Machine-learning estimates, not calculations

With surrogate r2SCAN+rVV10, we obtain for Pm-3m LaMg(100) on Cmcm TiSi2(001) a work of separation of 2.3 J/m². Calculations on tetragonal CdSiAs2(110) with a tetragonal TlInTe2(110) overlayer with surrogate r2SCAN+rVV10 yield a work of separation of 0.95 J/m². With surrogate r2SCAN+rVV10, we obtain for SiO2(001) [P43212] with a cubic Cu3TaS4(100) overlayer a work of separation of 1.37 J/m². With surrogate r2SCAN+rVV10, we obtain for TiO2(110) [P42/mnm] with a trigonal HfS2(0001) overlayer a work of separation of 0.28 J/m². Calculations on monoclinic BaBiO3(111) with a tetragonal LaCuOSe(100) overlayer with surrogate r2SCAN+rVV10 yield a work of separation of 1.31 J/m². With surrogate r2SCAN+rVV10, we obtain for hexagonal Mg(10-11) with a hexagonal Co(10-10) overlayer a work of separation of 2.73 J/m². Calculations on half-Heusler YPtSb(110) with a η′-Cu6Sn5(001) overlayer with surrogate r2SCAN+rVV10 (remark: this method failed a lab check: work of separation) yield a work of separation of 1.71 J/m². Calculations on trigonal CuScS2(11-20) with a cubic SrTl(111) overlayer with surrogate r2SCAN+rVV10 (remark: this method failed a lab check: work of separation) yield a work of separation of 1.12 J/m². With surrogate r2SCAN+rVV10, we obtain for cubic CsBr(110) with a hexagonal Sr(0001) overlayer (remark: this method failed a lab check: work of separation) a work of separation of 0.28 J/m². Calculations on monoclinic NbSb2(20-1) with a cubic HfC(100) overlayer with surrogate r2SCAN+rVV10 yield a work of separation of 1.14 J/m². With surrogate r2SCAN+rVV10, we obtain for orthorhombic SrSnO3(001) with a cubic MgAl2O4(110) overlayer a work of separation of 2.84 J/m². With surrogate r2SCAN+rVV10, we obtain for cubic ZnFe2O4(100) with an orthorhombic PbZrO3(001) overlayer a work of separation of 2.02 J/m². Calculations on I4/mmm SrO2(001) on P63mc ZnO(10-10) with surrogate r2SCAN+rVV10 yield a work of separation of 0.74 J/m². With surrogate r2SCAN+rVV10, we obtain for cubic V3Si(100) with a cubic TiC(100) overlayer a work of separation of 3.08 J/m². With surrogate r2SCAN+rVV10, we obtain for Pm-3m Ti3AlC(100) on Pm-3m FeNi3(111) a work of separation of 4.25 J/m². With surrogate r2SCAN+rVV10, we obtain for orthorhombic Gd3GaO6(110) with a cubic HoTe(100) overlayer (remark: this method failed a lab check: work of separation) a work of separation of 0.93 J/m². Calculations on 1T'-MoTe2(001) with a hexagonal LaCu2(10-11) overlayer with surrogate r2SCAN+rVV10 yield a work of separation of 1.2 J/m². With surrogate r2SCAN+rVV10, we obtain for Fm-3m Co(100) on P312 SrGeTeO6(11-20) (remark: this method failed a lab check: work of separation) a work of separation of 2.15 J/m². With surrogate r2SCAN+rVV10, we obtain for cubic LaPd3(100) with a cubic ThN(100) overlayer a work of separation of 3.01 J/m². Calculations on a film of Ag(111) on CeO2(110) with surrogate r2SCAN+rVV10 (remark: this method failed a lab check: a work of adhesion's change between two substrates) yield a work of separation of 0.85 J/m². With surrogate r2SCAN+rVV10, we obtain for P63/mmc ScTe(10-13) on Fm-3m Ac(111) a work of separation of 1.45 J/m². With surrogate r2SCAN+rVV10, we obtain for zircon-type CaCrO4(110) with an orthorhombic SrSn(010) overlayer (remark: this method failed a lab check: work of separation) a work of separation of 0.93 J/m². Calculations on L12 NbRh3(110) with an orthorhombic Ta3S2(010) overlayer with surrogate r2SCAN+rVV10 yield a work of separation of 1.9 J/m². Calculations on cubic BP(110) with a hexagonal YCu5(0001) overlayer with surrogate r2SCAN+rVV10 (remark: this method failed a lab check: work of separation) yield a work of separation of 2.69 J/m². With surrogate r2SCAN+rVV10, we obtain for hexagonal PtSb(10-11) with a tetragonal Nb4N5(100) overlayer a work of separation of 2.04 J/m². Calculations on Fm-3m RbBr(100) on I41/a SrMoO4(101) with surrogate r2SCAN+rVV10 yield a work of separation of 0.44 J/m². With surrogate r2SCAN+rVV10, we obtain for I4/mmm Ba2SnO4(001) on Fm-3m K2PtCl6(100) a work of separation of 0.29 J/m². With surrogate r2SCAN+rVV10, we obtain for cubic AlP(100) with a tetragonal LaOCl(001) overlayer a work of separation of 0.34 J/m². Calculations on a film of Ga(010) on V-terminated VB2(0001) with surrogate r2SCAN+rVV10 (remark: this method has passed no lab check, and failed one on pairs that react) yield a work of separation of 3.99 J/m². Calculations on monoclinic Gd3BiO3(100) with a cubic Pd3Sn(110) overlayer with surrogate r2SCAN+rVV10 (remark: this method failed a lab check: work of separation) yield a work of separation of 2.23 J/m². Calculations on orthorhombic NiGe(001) with a fcc Th(110) overlayer with surrogate r2SCAN+rVV10 yield a work of separation of 3.04 J/m². With surrogate r2SCAN+rVV10, we obtain for Fm-3m ThSe(100) on Pa-3 PdAs2(110) a work of separation of 2 J/m².